Read every value below as a machine-learned estimate of what the stated method would give, not as a calculation or measurement. Some random noise has been added.

In the case of an extra vanadium atom between lattice sites at the junction of Rh and Si(001) (remark: an idealized interface), the segregation energy (dopant energy at the best interface site minus that inside the semiconductor) from ML-r2SCAN meta-GGA is about -2.7 eV.
Checked the ML-r2SCAN meta-GGA minimum segregation energy (interface minus semiconductor interior, at the most favourable site) for one Se atom in place of a host Si atom at the interface of LaRh₃ on Si(111) (remark: an idealized interface) and got -1.9 eV.
Based on ML-r2SCAN meta-GGA, the segregation energy for a single F interstitial sitting between the In film and the Ge(110) surface (remark: an idealized interface) is estimated at -1.42 eV.
The predicted best-site segregation energy for the Nb_i defect at the junction of Ir and SiGe(110) (remark: an idealized interface), using ML-r2SCAN meta-GGA, is -2.38 eV.
Modelling C at a site normally held by Si at the Si(111) face beneath a layer of LaNi₃ (remark: an idealized interface) with ML-r2SCAN meta-GGA, one finds that the interface segregation energy is -0.7 eV.
What does ML-r2SCAN meta-GGA give for the segregation energy of In (body-centred tetragonal) on Ge(110) with a single Sn atom replacing Ge at the interface (remark: an idealized interface)? about -0.4 eV.
Density functional theory with ML-r2SCAN meta-GGA puts the bulk-to-interface segregation energy for Pd at an interstitial site at the boundary between SiGe(110) and a film of Zn (remark: an idealized interface) at -2.0 eV.
Using ML-r2SCAN meta-GGA, we find that the energy of segregation (dopant at the optimal interface site minus dopant in the semiconductor) for an extra vanadium atom between lattice sites sitting between the LaC₂ film and the Si(001) surface (remark: an idealized interface) is -1.66 eV.
For interstitial Pt sitting between the Cr₃Ga film and the Si(001) surface (remark: an idealized interface), ML-r2SCAN meta-GGA gives the interfacial segregation energy (energy at the preferred interface site, taking the semiconductor interior as zero) as -2.75 eV.
The best-site segregation energy (interface minus semiconductor interior) obtained with ML-r2SCAN meta-GGA for an interface between a-Ga₂O₃ and Si(001) containing the Se_Si substitutional defect (remark: an idealized interface; a learned potential made the glass) is -1.6 eV.
The short answer is that the ML-r2SCAN meta-GGA segregation energy (final minus initial energy as the dopant leaves the semiconductor interior for the best interface site) for the Au interstitial sitting between the a-Si₀.₇Ge₀.₃O₂ film and the Si(001) surface (remark: an idealized interface; a learned potential made the glass) is -2.02 eV.
For interstitial F at the boundary between Si(111) and a film of Pd (fcc) (remark: an idealized interface), the interfacial dopant segregation energy at the ML-r2SCAN meta-GGA level of theory is about -1.1 eV.
Result for H at an interstitial site in the interfacial region of BaGe (relaxed from COD 2311050)/Si(111) (remark: an idealized interface), ML-r2SCAN meta-GGA level, dopant segregation energy: -1.7 eV.
The ML-r2SCAN meta-GGA interface segregation energy (referenced to the dopant inside the semiconductor, negative if the best interface site attracts it) for a single Au interstitial at the SiGe(001) face beneath a layer of V₃Ge (remark: an idealized interface) is -3.0 eV.
Checked the ML-r2SCAN meta-GGA segregation energy (dopant energy at the best interface site minus that inside the semiconductor) for La₅Si₃ (relaxed from COD 1531377) on Ge(001) with one B atom in place of a host Ge atom at the interface (remark: an idealized interface) and got -0.4 eV.
Q: What is the ML-r2SCAN meta-GGA bulk-to-interface transfer energy (dopant energy at the best interface site minus that in the semiconductor) for the Ru interstitial in the interfacial region of W (bcc)/Ge(110) (remark: an idealized interface)? A: -3.16 eV.
The interface segregation energy (referenced to the dopant inside the semiconductor, negative if the best interface site attracts it) obtained with ML-r2SCAN meta-GGA for an interstitial Co atom in the interfacial region of Ti₅Ge₃/Ge(001) (remark: an idealized interface) is -2.7 eV.
With exchange and correlation described by ML-r2SCAN meta-GGA, the dopant segregation energy (best interface site relative to the semiconductor interior, negative if the interface is preferred) for the Zr interstitial at the junction of Sr (fcc) and Si(111) (remark: an idealized interface) is -2.2 eV.
